Task: estimate the ML-HSE06 result for Mg2TeO5 in C2/c.
Answer: estimated band gap 4.43 eV

Task: estimate the ML-r2SCAN result for a dilute Ti solute in Zr in P63/mmc.
Answer: ΔH_sol (elemental solute reference) 0.26 eV

Q: What does ML-r²SCAN+rVV10 with HSE06 band edges give for F-43m ZnSe(110) on R-3m NaScO2(10-14)?
A: The E_v(ZnSe) - E_v(NaScO2) is 1.33 eV.

Q: What does ML-r²SCAN+rVV10 with HSE06 band edges give for a Ba2ZnAs2 (110)/LiC (101) stack?
A: The E_v(Ba2ZnAs2) - E_v(LiC) is 3.69 eV.

Q: What does ML-HSE06 give for an oxygen-site vacancy (VO) in Ra7ThB6O18 in #148 (remark: further charges may be stable)?
A: The donor level (1+/0) above E_v is 3.42 eV.

Q: What does ML-r2SCAN give for WCo2Pd in I-4m2?
A: The G-modulus is 101 GPa.

Q: What does ML-r²SCAN+rVV10 give for AuGaI3Br in P1?
A: The hole effective mass m_p* is 1.34 mₑ.

Task: estimate the ML-r²SCAN+rVV10 with HSE06 band edges result for Al (100)/Si2N2O (010), coincidence cell 2 (remark: this method failed a lab check).
Answer: electron injection barrier 3.72 eV